crystal & symmetry & theory & result \\
\hline
hexagonal Cs$_{4}$Cu$_{6}$O$_{5}$ & #176 & ML-r²SCAN+U & hole mass 6 m_0 \\
monoclinic MgGa$_{2}$Te$_{4}$ & #7 & ML-DFT (r2SCAN) & hole mass 0.7 m_0 \\
orthorhombic Ca$_{2}$SBrO$_{5}$ & #55 & ML-r²SCAN, averaged at 300 K, over all directions & mean hole effective mass m$_{h}$* 5 m_0 \\
monoclinic NaH$_{2}$PO$_{4}$·H$_{2}$O & #11 & ML-r²SCAN+rVV10 & hole mass 13 m_0 \\